Estimated by a model fitted to DFT

ML-predicted r2SCAN+rVV10 run on P63/mcm Zr5Al3C(10-11) on R-3m RbErS2(10-14) (remark: this method failed a lab check: work of separation) finished: work of separation = 1.26 J/m²
ML-predicted r2SCAN+rVV10 run on Pd(111)/Sn-terminated CaSnO₃(010) stack (remark: this method failed a lab check: a work of adhesion's change between two substrates) finished: work of separation = 1.92 J/m²
ML-predicted r2SCAN+rVV10 run on Ir(111)/Pd₂Si(10−11) stack (remark: this method has passed no lab check, and failed one on pairs that react) finished: work of separation = 3.43 J/m²
ML-predicted r2SCAN+rVV10 run on tetragonal Pt₂Si(100) on rhombohedral PdCoO₂(01-15) finished: work of separation = 2.39 J/m²
ML-predicted r2SCAN+rVV10 run on Pnma TiSi(110) on I41/amd TiO2(101) (remark: this method failed a lab check: work of separation) finished: work of separation = 1.2 J/m²
ML-predicted r2SCAN+rVV10 run on monoclinic CuAl(001) on rhombohedral NaTmS₂(10-14) (remark: this method failed a lab check: work of separation) finished: work of separation = 1.27 J/m²
ML-predicted r2SCAN+rVV10 run on P-6m2 LiPd(10-10) on Fm-3m TaC(100) finished: work of separation = 2.46 J/m²
ML-predicted r2SCAN+rVV10 run on cubic Au(111) on orthorhombic Rh₂O₃(001) (remark: this method failed a lab check: work of separation) finished: work of separation = 1.76 J/m²
ML-predicted r2SCAN+rVV10 run on tetragonal FeNi(001) on tetragonal RuIn₃(001) (remark: this method failed a lab check: work of separation) finished: work of separation = 2.39 J/m²
ML-predicted r2SCAN+rVV10 run on hexagonal Ti₂GaN(0001) on tetragonal NbP(103) finished: work of separation = 4.38 J/m²
ML-predicted r2SCAN+rVV10 run on orthorhombic WP₂(111) on hexagonal Pt₂Si₃(10-10) finished: work of separation = 2.22 J/m²
ML-predicted r2SCAN+rVV10 run on orthorhombic HfSi₂(021) on rhombohedral BiI₃(01-12) (remark: this method failed a lab check: work of separation) finished: work of separation = 0.62 J/m²
ML-predicted r2SCAN+rVV10 run on cubic MgAu(111) on cubic ScAs(100) finished: work of separation = 1.34 J/m²
ML-predicted r2SCAN+rVV10 run on monoclinic Nb₂Se₃(10-1) on tetragonal Nb₅Se₄(100) finished: work of separation = 0.61 J/m²
ML-predicted r2SCAN+rVV10 run on Pbam Ru5Si3(010) on P4/mbm Nb3B2(100) finished: work of separation = 4.72 J/m²
ML-predicted r2SCAN+rVV10 run on cubic ZrB₁₂(111) on tetragonal TaNi₂(112) finished: work of separation = 5.37 J/m²
ML-predicted r2SCAN+rVV10 run on tetragonal Ta₅Si₃(110) on cubic SrF₂(110) (remark: this method failed a lab check: work of separation) finished: work of separation = 1.02 J/m²
ML-predicted r2SCAN+rVV10 run on P63/mcm Hf5Ge3(10-10) on F-43m GaP(110) (remark: this method failed a lab check: work of separation) finished: work of separation = 2.66 J/m²
ML-predicted r2SCAN+rVV10 run on Pm-3m ZrRu(100) on Pnma Sb2Se3(100) (remark: this method failed a lab check: work of separation) finished: work of separation = 3.23 J/m²
ML-predicted r2SCAN+rVV10 run on orthorhombic PtGe(101) on rhombohedral InF₃(10-11) (remark: this method failed a lab check: work of separation) finished: work of separation = 0.67 J/m²
ML-predicted r2SCAN+rVV10 run on hexagonal Al₅C₃N(0001) on hexagonal TlInS₂(0001) finished: work of separation = 0.28 J/m²
ML-predicted r2SCAN+rVV10 run on cubic NaCl(100) on tetragonal BaSrTi₂O₆(110) [perovskite (100)] finished: work of separation = 1.11 J/m²
ML-predicted r2SCAN+rVV10 run on I4/mmm TiAl3(001) on R-3m NaHF2(01-12) (remark: this method failed a lab check: work of separation) finished: work of separation = 0.74 J/m²
ML-predicted r2SCAN+rVV10 run on hexagonal K₃Sb(10-10) on cubic ZnGa₂O₄(111) finished: work of separation = 2.1 J/m²
ML-predicted r2SCAN+rVV10 run on Cu(111)/NbN(110) stack (remark: this method has passed no lab check, and failed one on pairs that react) finished: work of separation = 2.95 J/m²
ML-predicted r2SCAN+rVV10 run on orthorhombic Ba₂PdF₆(100) on tetragonal Sr₃Ti₂O₇(001) finished: work of separation = 0.81 J/m²
ML-predicted r2SCAN+rVV10 run on monoclinic CaAl₄O₇(100) on tetragonal CuAlTe₂(001) finished: work of separation = 0.46 J/m²
ML-predicted r2SCAN+rVV10 run on tetragonal Pt₂Si(100) on orthorhombic Nb₅B₆(010) finished: work of separation = 4.1 J/m²
ML-predicted r2SCAN+rVV10 run on orthorhombic CaB₂O₄(001) on orthorhombic InS(010) finished: work of separation = 0.54 J/m²
ML-predicted r2SCAN+rVV10 run on P-6m2 WC(10-10) on P63/mmc Os(10-11) finished: work of separation = 5.56 J/m²
ML-predicted r2SCAN+rVV10 run on tetragonal W₅Si₃(110) on cubic CsH(100) (remark: this method failed a lab check: work of separation) finished: work of separation = 1.11 J/m²
ML-predicted r2SCAN+rVV10 run on hexagonal Zr(0001) on tetragonal BiOBr(001) (remark: this method failed a lab check: work of separation) finished: work of separation = 1.01 J/m²